Surrogate-model predictions

{"compound": "Hf3Te2(001) deposited on KZnF3(100)", "method": "ML-r2SCAN+rVV10", "remark": "this method failed a lab check: work of separation", "work of interfacial separation [J/m2]": 0.43}
{"compound": "Fe(110)–Si3N4(10−10) (β-silicon nitride type) interface", "method": "ML-r2SCAN+rVV10", "remark": "this method failed its lab check", "work of separation (WoS) [J/m2]": 3.14}
{"compound": "GaAs(100) deposited on ZnGa2Se4(100)", "method": "ML-r2SCAN+rVV10", "work of interfacial separation [J/m2]": 1.01}
{"compound": "CoAl(100) deposited on LaZn5(0001)", "method": "ML-r2SCAN+rVV10", "work of interfacial separation [J/m2]": 4.65}